Estimated by a model fitted to DFT

## α-quartz SiO2 (space group No. 154), nearest-neighbor Be_Si–Zr_Si pair
surrogate HSE06 hybrid DFT results
remark: shallow levels aren't counted
transition level below conduction band (+1/0): 7.71 eV

## monoclinic ordered Hf0.5Zr0.5O2 (space group No. 7), nearest-neighbor W_Hf–V_O pair, ordered alloy structure
estimated HSE06 hybrid DFT results
remark: shallow levels aren't counted
transition level below conduction band (+2/+1): 2.09 eV

## beta-Si3N4, nearest-neighbor C_Si–Cr_i pair
ML-estimated HSE06 hybrid DFT results
remark: shallow levels aren't counted
transition level below conduction band (-2/-3): 0.69 eV

## zinc-blende GaAs (space group No. 216), nearest-neighbor Fe_Ga–Hf_Ga pair
estimated HSE06 hybrid DFT results
remark: shallow levels aren't counted
transition level below conduction band (+1/0): 1.13 eV

## fluorite CaF2, nearest-neighbor In_Ca–N_i pair
ML-HSE06 hybrid DFT results
remark: shallow levels aren't counted
transition level below conduction band (+2/+1): 6.33 eV

## monoclinic ZrO2, nearest-neighbor Be_Zr–V_Zr pair
ML-estimated HSE06 hybrid DFT results
remark: shallow levels aren't counted
transition level below conduction band (-4/-6): 2.56 eV

## MgO (space group Fm-3m), Sr on Mg's site next to interstitial F
ML-estimated HSE06 hybrid DFT results
remark: shallow levels aren't counted
transition level below conduction band (0/-1): 5.3 eV

## monoclinic Ga2O3, nearest-neighbor Zn_Ga–Fe_i pair
ML-predicted HSE06 hybrid DFT results
remark: shallow levels aren't counted
transition level below conduction band (+2/+1): 3.84 eV